# Surrogate-model predictions for materials that may not exist

Calculations on a trigonal cadmium metaarsenate (101̄1)/tetragonal hafnium oxide (101) heterostructure with ML-r²SCAN+rVV10 with HSE06 band edges yield a barrier height for holes going from the film to the substrate of -0.5 eV.
With ML-r²SCAN+rVV10 with HSE06 band edges, we obtain for Fm-3m SrF2(111) on P63/mmc WSe2(0001) a barrier height for holes going from the film to the substrate of -4.3 eV.
With ML-r²SCAN+rVV10 with HSE06 band edges, we obtain for I-42d CuAlS2(103) on I-43d Bi4Ge3O12(110) a barrier height for holes going from the film to the substrate of 1.9 eV.
Calculations on R-3 ZnGeO3(0001) on Fm-3m PbSe(111) with ML-r²SCAN+rVV10 with HSE06 band edges yield a barrier height for holes going from the film to the substrate of -3.3 eV.
With ML-r²SCAN+rVV10 with HSE06 band edges, we obtain for a rhombohedral Bi₂Te₂S(0001)/monoclinic CaGa₄O₇(201̄) heterostructure a barrier height for holes going from the film to the substrate of 1.6 eV.
Calculations on a hexagonal tungsten diselenide (0001)/tetragonal Sr₂ZnN₂(001) heterostructure with ML-r²SCAN+rVV10 with HSE06 band edges yield a barrier height for holes going from the film to the substrate of -0.7 eV.
With ML-r²SCAN+rVV10 with HSE06 band edges, we obtain for a cubic Ca₃SnO(110)/zinc iodide (110) (Fm3̄m) heterostructure, fit 2 a barrier height for holes going from the film to the substrate of 2.8 eV.
Calculations on a trigonal Li₂CeN₂(0001)/tetragonal tin dioxide (100) heterostructure with ML-r²SCAN+rVV10 with HSE06 band edges yield a barrier height for holes going from the film to the substrate of 3.0 eV.
Calculations on a cubic HfPdSn(110)/cubic strontium titanate (110) heterostructure with ML-r²SCAN+rVV10 with HSE06 band edges yield a barrier height for holes going from the film to the substrate of 3.1 eV.
With ML-r²SCAN+rVV10 with HSE06 band edges, we obtain for I4/mmm XeF2(110) on I-42d CuInSe2(101) a barrier height for holes going from the film to the substrate of -2.0 eV.
With ML-r²SCAN+rVV10 with HSE06 band edges, we obtain for a cubic Ca₃BiN(100)/tetragonal lanthanum oxyfluoride (001) heterostructure a barrier height for holes going from the film to the substrate of 4.5 eV.
Calculations on a monoclinic Ba₃As₁₄(010)/orthorhombic bismuth sulfide (100) heterostructure with ML-r²SCAN+rVV10 with HSE06 band edges yield a barrier height for holes going from the film to the substrate of 0.8 eV.
Calculations on R-3m Sr3P2O8(01-12) on Pa-3 MgSe2(100) with ML-r²SCAN+rVV10 with HSE06 band edges yield a barrier height for holes going from the film to the substrate of -2.7 eV.
With ML-r²SCAN+rVV10 with HSE06 band edges, we obtain for a tetragonal silver aluminum sulfide (101)/cubic SiC₂N₄(100) heterostructure a barrier height for holes going from the film to the substrate of 1.1 eV.
Calculations on I4/mmm OsAl2(001) on F-43m YNiSb(110) with ML-r²SCAN+rVV10 with HSE06 band edges yield a barrier height for holes going from the film to the substrate of -0.6 eV.
With ML-r²SCAN+rVV10 with HSE06 band edges, we obtain for Pnma Ca2Si(100) on I-42d AgGaS2(101) a barrier height for holes going from the film to the substrate of 1.6 eV.
With ML-r²SCAN+rVV10 with HSE06 band edges, we obtain for a monoclinic arsenic telluride (100)/monoclinic zinc pyrovanadate (110) heterostructure a barrier height for holes going from the film to the substrate of 3.0 eV.
With ML-r²SCAN+rVV10 with HSE06 band edges, we obtain for a tetragonal barium hydride chloride (001)/hexagonal molybdenum ditelluride (0001) heterostructure a barrier height for holes going from the film to the substrate of -1.3 eV.
With ML-r²SCAN+rVV10 with HSE06 band edges, we obtain for a rhombohedral cadmium chloride (0001)/cubic strontium selenide (100) heterostructure a barrier height for holes going from the film to the substrate of -4.0 eV.
Calculations on an orthorhombic lanthanum lutetium oxide (001)/tetragonal lutetium orthovanadate (100) heterostructure with ML-r²SCAN+rVV10 with HSE06 band edges yield a barrier height for holes going from the film to the substrate of 1.3 eV.
Calculations on a tetragonal InGaAs₂(100) [zincblende (110)]/hexagonal zinc oxide (101̄0) heterostructure with ML-r²SCAN+rVV10 with HSE06 band edges yield a barrier height for holes going from the film to the substrate of 2.1 eV.
Calculations on a monoclinic titanium trisulfide (101̄)/orthorhombic calcium orthostannate (101) heterostructure with ML-r²SCAN+rVV10 with HSE06 band edges yield a barrier height for holes going from the film to the substrate of 2.0 eV.
With ML-r²SCAN+rVV10 with HSE06 band edges, we obtain for a tetragonal CZTS(001)/cubic indium phosphide (110) heterostructure a barrier height for holes going from the film to the substrate of 0.1 eV.
With ML-r²SCAN+rVV10 with HSE06 band edges, we obtain for a silica(001) (I4̄2d)/tetragonal magnesium antimonate (001) heterostructure a barrier height for holes going from the film to the substrate of -0.9 eV.